Machine-learning estimates, not calculations

[surrogate HSE06] monoclinic ZrO2, V_O-V_Zr pair (remark: shallow levels aren't counted): position of the 0/-2 level above the VBM = 1.61 eV
[estimated HSE06] α-quartz SiO2, F interstitial paired with interstitial O (remark: shallow levels aren't counted): +1/0 ionization level above the VBM = 0.61 eV
[ML-estimated HSE06] monoclinic HfO2, extra, interstitial Be atom beside Se in place of one O atom (remark: shallow levels aren't counted): thermodynamic charge transition level (+6/+4) from the valence band = 0.79 eV
[surrogate HSE06] hexagonal La2O3, single O interstitial paired with substitutional Fe on the La site at nearest-neighbour distance (remark: shallow levels aren't counted): transition level above valence band (+3/+2) = 0.64 eV
[ML-predicted HSE06] α-Al2O3, first-neighbour pair formed by substitutional Mo on the Al site and Br on the O sublattice (remark: shallow levels aren't counted): +1/0 ionization level above the VBM = 5.53 eV
[estimated HSE06] HfZrO4 [Pc], 1NN complex of the Zn_Zr substitutional defect with a single Ga atom replacing Hf, an ordered alloy (remark: shallow levels aren't counted): ε(-3/-5) referenced to the valence band edge = 5.53 eV
[ML-estimated HSE06] bulk hexagonal BN, Zr_B substitution next to a chlorine interstitial (remark: shallow levels aren't counted): (-1/-2) level measured from the valence band maximum = 5.19 eV
[surrogate HSE06] zinc-blende GaSb [F-43m], 1NN complex of Te occupying one Sb site with Cu at a site normally held by Ga (remark: shallow levels aren't counted): ε(0/-1) referenced to the valence band edge = 0.06 eV
[ML-HSE06] rutile GeO2, Sn_Ge-V_Ge complex (remark: shallow levels aren't counted): E(+1/0) − E_VBM = 0.24 eV
[ML-predicted HSE06] silicon, Ag substituting for Si next to Bi replacing a Si atom (remark: shallow levels aren't counted): transition level above valence band (+1/0) = 0.33 eV
[ML-estimated HSE06] wurtzite GaN [P63mc], Te substituting for N and the N_i defect side by side (remark: shallow levels aren't counted): +4/+2 level relative to the VBM = 0.43 eV
[ML-predicted HSE06] wurtzite AlN, nearest-neighbor pair of substitutional Sn on the Al sublattice and Hf on the Al site (remark: shallow levels aren't counted): energy of the 0/-1 transition above the valence band top = 4.88 eV